# Values estimated by a neural network (not calculations)

Calculations on crystalline MoZrN2 on amorphous SiO2 with ML-r²SCAN (remark: a learned potential made the glass; this method failed a lab check) yield a Φ$_m$,eff of 3.34 eV.
With ML-r2SCAN and HSE06, we obtain for BeH$_6$Rb$_2$Sr in P3 an optical permittivity ε$_{opt}$ of 2.79.
Calculations on K$_3$S$_6$Sc$_2$Th in C2/m with ML-r2SCAN+rVV10 yield an estimated energy band gap of 0.00 eV.
With ML-r2SCAN+U, we obtain for FeGaO$_4$Zn in Imma a shear modulus of elasticity of 80 GPa.
Calculations on amorphous tin silicon oxide (Si/(Sn+Si) = 0.25) with ML-r2SCAN+rVV10 (remark: a learned potential made the glass) yield a material density of 5.44 g/cm3.
Calculations on TaGe$_2$(0001) on Bi$_2$Te$_3$(0001) with ML-r2SCAN+rVV10 (remark: this method failed a lab check) yield an interfacial work of separation of 0.88 J m-2.
Calculations on a vacant O site in Al$_6$Nb$_3$O$_{15}$Sn in Pmn2$_1$ with ML-r2SCAN with HSE06 band edges (remark: further charges may be stable) yield a (1-/0) defect level above the top of the valence band of 1.51 eV.
Calculations on Ba2La2Zn7AgPt4F in P4/nmm with ML-r²SCAN yield a plasma energy of 3.66 eV.
Calculations on Hf$_4$IrNi in I422 with ML-r²SCAN yield a B$_0$ of 153 GPa.
Calculations on amorphous Ga34Zr33Se33 with ML-r2SCAN with HSE06's shift (remark: a learned potential made the glass; this method failed a lab check) yield an estimated Tauc gap of 2.18 eV.
Calculations on AgO$_6$PdTi in C2/c with ML-r²SCAN yield a CBM effective mass of 1.85 mₑ.
Calculations on a-Al-Sr-O-N (cation ratio Al:Sr = 81:19, N/(N+O) = 0.18) with ML-r²SCAN (remark: a learned potential made the glass) yield a formation energy of -2.77 eV atom⁻¹.
Calculations on a-Nb–N–H (39 at.% Nb, 33 at.% N and 28 at.% H, 2.210 g/cc) with ML-r2SCAN+rVV10 (remark: a learned potential made the glass) yield a tensile modulus of 169 GPa.
Calculations on amorphous Ge53As11Se36 with ML-r2SCAN+rVV10 (remark: a learned potential made the glass) yield a material density of 4.88 g/cm3.
Calculations on AuBr$_3$Cl$_3$Rh in P1 with ML-r²SCAN yield a valence-band hole effective mass of 3.3 mₑ.
With ML-r²SCAN, we obtain for Ba$_2$Cl$_2$O$_6$SrTe$_2$ in P2$_1$ (remark: without LO-TO splitting) a maximum zone-center phonon frequency (no LO-TO splitting) of 766 cm⁻¹.